compound, symmetry, system, method, remark, result
PtZnSbSe2, Pnma, -, ML-r²SCAN, -, atomization energy per atom 3.4 eV atom⁻¹
LaRbCs2Sb2O6, C2/m, -, ML-r²SCAN shifted to the HSE06 gap, -, n(589 nm) 1.9
HgCaSi2P4, I-4, at 300 K, ML-r²SCAN, -, "anharmonic linewidth/frequency (heat-capacity-weighted, %) 2.8"
PrIrP, I41md, -, ML-r²SCAN, -, luminous transmittance T_lum for a 10 nm thin film 27 %
Sr3In9Ge2, Immm, -, ML-r²SCAN, -, position of the lowest plasmon resonance 11 eV
ScAsTe, P4/nmm, -, ML-r²SCAN, -, imaginary part of the interband dielectric function at 5 eV 9
GdHFCl, P-3m1, -, ML-r²SCAN+rVV10, -, ΔE to next CB (same spin) 0.0 eV
Cs3MgMnGaH8, P21, -, ML-r²SCAN, -, atomization energy per atom 2.2 eV atom⁻¹
VNbAg6Se8, P-4m2, -, ML-r²SCAN+rVV10 and r²SCAN, -, max. longitudinal piezo coefficient d 8 pC/N
Ti4AuC2Ga, P-6m2, -, ML-r²SCAN, -, cell volume per atom 14 A^3/atom
Cu10Cd2Zn4AcCa12, R-3m, -, ML-r²SCAN, -, 12 component of the elastic stiffness tensor in Voigt notation 30 GPa
SnCu6V, P4/mmm, -, ML-r²SCAN, -, localised surface plasmon Q factor (−ε1/ε2) for 633 nm light 0.2
Rb3S2F, P4/mmm, -, ML-HSE, -, "predicted smallest direct band-gap energy Eg,dir 3.0 eV"
AuSe2O5, C2/c, -, ML-r²SCAN+rVV10 shifted to the HSE06 gap, -, predicted absorption threshold measured from the band-gap energy 0.07 eV
GaRhSc2, P4/mmm, -, ML-r²SCAN, -, volume-normalised absorption cross-section of a small spherical particle in water over 400–700 nm 17 μm²/μm³
SiO, C2, -, ML-r²SCAN+rVV10 and r²SCAN, -, largest squared electromechanical coupling coefficient for thickness vibration 1.3 %
WMo3Gd2O15, P21/c, -, ML-r²SCAN, -, magnetization M 0.00 μ_B/atom
AgCaAs, P-62m, -, ML-r²SCAN, -, solar absorptance of an opaque sample 61 %
Sc8P6Pd, Fm-3m, -, ML-r²SCAN, -, density of states at the Fermi level 0.37 per eV per atom
NaNbAg2Ge3P2O15, Pnma, -, ML-r²SCAN, -, ⟨ωph⟩ 422 cm-1
CaB2O4, Pnma, -, ML-r²SCAN shifted to the HSE06 gap, -, direct optical absorption coefficient α at λ = 589 nm 0 per μm
AgRbI2O6, P3, -, ML-HSE, -, electronic zero-frequency reflectivity R(0) 0.09
Ge4SiS6, Cc, -, ML-r²SCAN+rVV10 and r²SCAN, -, largest squared electromechanical coupling coefficient for thickness vibration 7.4 %
AlCu2BS4, I-4, -, ML-r²SCAN, -, vibrational free energy F_vib at T = 600 K -80 meV per atom
PdPt12Zn3, P4/mmm, -, ML-r²SCAN, -, spectral reflectance R(λ) at 450 nm 64 %
Ti-terminated 211 MAX-structured Ti2AlN(0001) with a Bi(0001) overlayer, -, -, ML-r²SCAN+rVV10, this method failed a lab check, work of adhesion (capped at twice the metal surface energy) 0.6 J/m²
InRu3W3, R-3m, -, ML-r²SCAN, -, density 15 g cm⁻³
GeRh3B2, P6/mmm, -, ML-r²SCAN, -, 12 component of the elastic stiffness tensor in Voigt notation 160 GPa
Cu3SeS2, I-43d, -, ML-r²SCAN+rVV10, -, spectral reflectance R(λ) at 650 nm 77 %
Mg8Co24SnIr2, Immm, -, ML-r²SCAN, -, imaginary part of the interband dielectric function at 1 eV 43
Mo8H13Br2NO, P21, -, ML-r²SCAN+rVV10 shifted to the HSE06 gap, -, constringence 8
Ge2TeSe2, Cc, -, ML-r²SCAN+rVV10 shifted to the HSE06 gap, -, "ideal solar cell efficiency η (thickness L = 0.5 μm, direct absorption) 22 %"